the Ag(111)/ZrNCl monolayer junction was studied in ML-r2SCAN+rVV10, where its energy per unit area to separate the interface into unrelaxed slabs equals 0.42 J/m². melt-quenched amorphous Si0.13As0.37Se0.5 was studied in ML-DFT-HSE06 (remark: a learned potential made the glass), where its estimated bandgap energy with band tails omitted equals 2.33 eV.